iron(II) disulfide [No. 62], (010) slab by ML-RPBE -> RPBE-calculated nitrogen adsorption energy ΔE_N* 1.2 eV
Hf0.69Al0.17Ti0.14O1.92 glass by ML-r2SCAN+rVV10 (remark: a learned potential made the glass) -> tensile modulus 149 GPa
CoRhIr2 [No. 99] by ML-r2SCAN, quasi-harmonic to first order -> mean linear thermal expansion coefficient at room temperature from r2SCAN 8 10⁻⁶/K
ZnGa4Sb4Te [No. 160], neutral vacant Te site (Va(Te)), Te-rich by ML-DFT (r2SCAN) -> formation energy 2.8 eV
Sc3Sb2Se [P-3m1], (10-12) surface by ML-r2SCAN+rVV10 -> electron work function 3.7 eV
C34H30N4S2 [No. 2] by ML-r2SCAN+rVV10 -> electron effective mass 5 m₀
Sr3Ho2O6 [No. 139] by ML-DFT (r2SCAN) -> formation enthalpy -3.3 eV per atom
Mg(0001)/MgSiN2(100) interface by ML-r2SCAN+rVV10 (remark: this method failed a lab check) -> work of interfacial separation per unit area 1.6 J m-2
K3LaU2Se6 [No. 12], temperature: 300 by ML-r2SCAN+rVV10 -> isotope-pure κ_ph at room temperature, averaged over directions (BTE, r2SCAN) 3 W/mK
BCl2 [No. 198] by ML-PBE0 -> ε(0) 4.1
BaAgP(10-12) [P63/mmc]/MoTe2(0001) [P63/mmc] heterojunction, coincidence cell 2 by ML-r2SCAN+rVV10 with HSE06 band edges -> VBO (film − the substrate) 1.0 eV
LaRh2P2 [No. 129] by ML-r2SCAN, quasi-harmonic to first order -> mean linear thermal expansion coefficient at room temperature from r2SCAN 11 10⁻⁶/K
NaI(100) [Fm-3m]/BaO2(110) [I4/mmm] heterojunction by ML-r2SCAN+rVV10 with HSE06 band edges -> VBO (film − the substrate) -0.1 eV
CsRbCe2Ag2Se6 [No. 176] by ML-hybrid DFT (HSE06) -> predicted E_gap 1.3 eV
silicon lanthanum oxynitride glass (La/(Si+La) = 0.27, N/(N+O) = 0.16) by ML-DFT (r2SCAN) (remark: a learned potential made the glass) -> form. energy -2.8 eV per atom
Au2RuTe3 [No. 162] by ML-r2SCAN+rVV10 -> formation enthalpy 0.0 eV per atom